At the ML-r2SCAN meta-GGA level, cubic Fe1 Pb2 Pt1 Ta2 Y1 [I23] shows a reflectance (633 nm) of 50.8 %.
According to ML-r2SCAN meta-GGA, Zr2MnAl3 [R-3m] has a reflectance (633 nm) of 54.6 %.
According to ML-r2SCAN meta-GGA, tetragonal Ga9 Ge1 Zn2 [P4/mmm] has a reflectance (633 nm) of 91.9 %.
According to ML-r2SCAN meta-GGA, orthorhombic Co4 Ga2 Ge2 Y3 [Immm] has a reflectance (633 nm) of 51.5 %.
According to ML-r2SCAN meta-GGA, orthorhombic Cu1 Rh1 Zr2 [Amm2] has a reflectance (633 nm) of 55.6 %.
At the ML-r2SCAN meta-GGA level, trigonal B1 Nb1 Ti1 [P3m1] shows a reflectance (633 nm) of 52.2 %.
According to ML-r2SCAN meta-GGA, CaPdAu9 [P63/mmc] has a reflectance (633 nm) of 62.3 %.
According to ML-r2SCAN meta-GGA, TaMoRhIr [P-6m2] has a reflectance (633 nm) of 55.6 %.